# Learned estimates of DFT results for real and hypothetical materials (not calculations)

[ML-DFT (r2SCAN)] Gd8MnNi8Ga7 (F-43m, cubic): B0 = 91 GPa
[ML-DFT (r2SCAN)] amorphous As56Y44 oxide (remark: a learned potential made the glass): formation energy = -2.70 eV per atom
[ML-r2SCAN+D4] KBeScSe3 (110) (Cmcm, orthorhombic): γ_surf = 0.43 J/m^2
[ML-r2SCAN+rVV10 with HSE06 band edges] tetragonal zirconia-type ZrO2 (001) with an Al3Sc (111) overlayer: n-type SBH = 0.97 eV
[ML-DFT (r2SCAN)] KReO4 (P2_1/c, monoclinic): clamped-ion permittivity ε∞ computed with the r2SCAN functional = 2.60
[ML-r2SCAN+rVV10] TiScSb (P4/nmm, tetragonal): estimated bandgap energy = 0.00 eV
[ML-DFT (r2SCAN)] ZrV2C2 (01-12) (R-3m, rhombohedral): vacuum work function = 3.44 eV
[ML-r2SCAN+rVV10] C2FO2At3 (P2_1/m, monoclinic): electron effective mass m* = 1.26 m_0
[ML-DFT (r2SCAN)] Sr3NiMnO6 (10-11) (R-3c, rhombohedral): γ_surf = 1.27 J/m^2
[ML-DFT (r2SCAN)] Zn3BeS4 (Cm, monoclinic): high-frequency dielectric constant ε∞ = 5.29
[ML-DFT (r2SCAN)] NaGe6Sn4 (P4/nmm), neutral Sn vacancy, Sn-rich: formation energy = 1.09 eV
[ML-hybrid DFT (HSE06)] Ga2O3 (C2/m), Sn on Ga's site (remark: further charges may be stable): transition level ε(0/−) measured from the VBM = 4.23 eV
[ML-r2SCAN with HSE06 band edges] AgSbS (P212121), S vacancy, in the growth that favours it most (remark: further charges may be stable): formation energy for EF in the middle of the band gap = 0.96 eV
[ML-DD-r2SCANH with spin-orbit coupling] SiPS (P2_1/c, monoclinic): estimated bandgap energy = 3.18 eV
[ML-DFT (r2SCAN)] Bi2O2S (P-3m1), at 300 K: isotope-pure lattice thermal conductivity (LTC) = 2.52 W m⁻¹ K⁻¹
[ML-DFT (r2SCAN)] Sc2AsP (P6_3/mmc, hexagonal): Drude plasma frequency = 2.45 eV
[ML-DFT (r2SCAN)] P solute in Ni at 900 K: grain-boundary segregation free energy ΔG_seg = -1.00 eV
[ML-r2SCAN+rVV10] Si2Se3 (210) (P-1, triclinic): E_vac − E_VBM = 5.93 eV
[ML-DFT-PBEsol] Y2Zr2Hg2C3 (P-3m1, trigonal): ΔHf = -0.64 eV per atom
[ML-r2SCAN+rVV10] Na2CaCl4 (Cmmm): valence-band hole effective mass = 2.82 m_0
[an ML model of a dielectric-dependent hybrid + spin-orbit coupling] β-Al0.5In0.25Ga1.25O3–β-Ga1.25Al0.75O3 heterointerface, pseudomorphic on β-Al0.5In0.5GaO3(001) (remark: this method failed a lab check): valence band discontinuity ΔEv (positive if higher in β-Al0.5In0.25Ga1.25O3) = 0.10 eV
[ML-r2SCAN+U and HSE06] Fe(TeO4)F (C2/c, monoclinic): high-frequency dielectric constant ε∞ = 3.70
[ML-DFT (r2SCAN)] crystalline Mo3Cr/a-Al2O3 stack (remark: a learned potential made the glass): unrelaxed work of adhesion = 2.27 J/m^2
[ML-DFT (r2SCAN)] MoTc2Si (Imma, orthorhombic): intrinsic resistivity at 300 K = 35.3 μΩ·cm